Surrogate-model predictions

wurtzite BeO, F(O) diffusing via V(O) carrying total charge +3 | ML-predicted r2SCAN | migration barrier: 1.91 eV
Ge, +1 state of Bi atom at an interstitial site, diamond-cubic | ML-r2SCAN | migration energy: 1.15 eV
HfSiO4 in I41/amd, interstitial Ar diffusion, zircon-type, charge 0 | ML-r2SCAN | rate-limiting migration barrier: 0.18 eV
MgO in Fm-3m, Y on Mg moving with a neighbouring V_Mg, q = -1, rock-salt | ML-predicted r2SCAN | migration barrier: 2.93 eV
Si2N2O, Mn interstitial [+3], orthorhombic | estimated r2SCAN | activation energy for migration: 0.65 eV
CdTe in F-43m, +1 state of interstitial Cr atoms, zinc-blende | ML-predicted r2SCAN | migration barrier: 0.46 eV
AlN, Sb atom at an interstitial site with charge +3, wurtzite | ML-r2SCAN | rate-limiting migration barrier: 2.11 eV
ZnO in P63mc, 0 state of Mn(Zn) diffusing via V(Zn), wurtzite | estimated r2SCAN | long-range migration barrier: 1.29 eV
SiC, Mg interstitial with charge +2, 3C | estimated r2SCAN | diffusion barrier: 2.57 eV
zircon, ZrSiO4, In_int in the +3 charge state | surrogate HSE06 | migration enthalpy: 0.4 eV
zinc-blende GaSb, Ta on the Ga site paired with a Ga vacancy carrying total charge 0 | estimated HSE06 | activation energy for migration: 2 eV
C, W on the C site paired with a C vacancy carrying total charge 0, diamond-cubic | ML-r2SCAN | migration barrier: 8.6 eV
zinc-blende AlAs, interstitially diffusing Ca in charge state +2 | ML-predicted r2SCAN | migration barrier: 1.56 eV
Ga2O3 in C2/m, migration of interstitial Ar, β-phase, charge +2 | estimated r2SCAN | energy barrier for diffusion (excluding formation): 0.86 eV
tetragonal ZrO2, interstitial Sb atom, q = +5 | surrogate r2SCAN | diffusion barrier: 2.86 eV
ZnSe in F-43m, interstitial gallium diffusion, zinc-blende, charge +1 | ML-estimated r2SCAN | long-range migration barrier: 0.91 eV
La2O3 in P-3m1, Ni_int(+1), hexagonal | ML-r2SCAN | activation energy for migration: 0.66 eV
Al2O3, Au_int^+3, corundum | estimated r2SCAN | diffusion barrier: 2.8 eV
silicon, +3 state of interstitial Cr atoms | estimated r2SCAN | energy barrier for diffusion (excluding formation): 1.33 eV
zinc-blende GaAs, diffusing W interstitials in charge state +3 | estimated HSE06 | migration barrier: 1.73 eV
WSe2 in P63/mmc, migration of interstitial Fe, bulk 2H, charge +2 | ML-estimated r2SCAN | migration barrier: 1 eV
SiGe, ordered as zinc blende (the real alloy is random), Fe on interstitial sites with charge +3 | ML-estimated r2SCAN | long-range migration barrier: 0.91 eV
ZnTe in F-43m, P migration by the interstitial mechanism, zinc-blende, charge +1 | ML-predicted r2SCAN | long-range migration barrier: 0.52 eV
In2O3, W_int in charge state +4, bixbyite | estimated HSE06 | migration enthalpy: 1.76 eV